Estimates, from a fitted model

# ML-estimated bulk modulus [GPa]
gadolinium erbium palladium boride Gd$_{0.75}$Er$_{0.25}$Pd$_3$B$_{0.35}$, 150
barium strontium iridium arsenide Ba$_{0.833}$Sr$_{0.017}$Ir$_4$As$_{12}$, 136
zinc hydride ZnH$_2$, 23.2
gadolinium hafnium vanadium oxide Gd$_5$Hf$_4$VO$_{18}$, 166
lutetium bismuth oxide Lu$_{1.8}$Bi$_{0.2}$O$_3$, 150
barium nitride BaN (space group C2/m, monoclinic), 31.5
SSb, 26.8
Zn6MnO8, 169